monoclinic La2Mn3O9 (space group C2/m) was studied in ML-r²SCAN, where its estimated dE_g/d ln V equals -3.84 eV.